Machine-learning estimates, not calculations

Q: What does surrogate HSE06 give for the Ti_C-Na_i complex in 3C-SiC?
A: The binding energy for all-neutral constituents is 0.47 eV.

Q: What does ML-estimated HSE06 give for the first-neighbour pair formed by substitutional Si on the Ga site and a single K interstitial in alpha-GaN?
A: The binding energy (Fermi level at the valence band's top) is -0.46 eV.